1. Y$_2$MnBi$_3$ in #139: ML-r2SCAN intensity reflection coefficient at 650 nm 47.6 %
2. magnesium gallium sulfide in #70: ML-r2SCAN binding energy of the hole polaron 78 meV